TiO$_2$-SiO$_2$ glass (47 mol% SiO$_2$, balance TiO$_2$) was studied in ML-r2SCAN+rVV10 (remark: a learned potential made the glass), where its Young's modulus equals 76 GPa. Within ML-r2SCAN+U, Lu211 in #4 is found to have a hole mass of 9.1 m_e.